# Machine-learning estimates for known or invented materials (not first-principles results)

Formula  Space group  Theory  Shear modulus [GPa]
orthorhombic BMg₂O₆Ta  Pnma  ML-DFT-r2SCAN  95
tetragonal IrMgO₆Ta  P4₂nm  ML-DFT-r2SCAN  95
orthorhombic Ru₈S₂₈Tl₇  Amm2  ML-DFT-r2SCAN  24
orthorhombic BiS₃Y  Pnma  ML-r2SCAN+rVV10  26
orthorhombic F₉MgMo  Pmn2₁  ML-r2SCAN+rVV10  12
tetragonal Al₂Sc₃  I4/mmm  ML-DFT-r2SCAN  44
hexagonal NSi₃  P6₃22  ML-DFT-r2SCAN  78
tetragonal BFe₄Nb₃NiRh₇  I4̄m2  ML-DFT-r2SCAN  89
cubic AsPtV₆  Pm3̄  ML-DFT-r2SCAN  102
tetragonal Au₃Nb₆Pd₅Rh₄Y₂  P4/mmm  ML-DFT-r2SCAN  58
triclinic AgAsKO₁₀PTi₂  P1̄  ML-DFT-r2SCAN  36
rhombohedral Bi₂S₂Te  R3̄m  ML-DFT-r2SCAN  15
cubic Al₂Nb₃O  P4₁32  ML-DFT-r2SCAN  107
hexagonal N₂NaO₂Zr₃  P6₃/mmc  ML-DFT-r2SCAN  96
Ca3Ga6Co2CuNi3  R-3  ML-DFT-r2SCAN  41
hexagonal PtSi₃Y₂  P6/mmm  ML-DFT-r2SCAN  74